Crystal & Space group & Method & Static k value \\
\hline
monoclinic SrCaCrH$_{2}$F$_{8}$ & No. 15 & ML-r2SCAN+U and HSE06 & 6.6 \\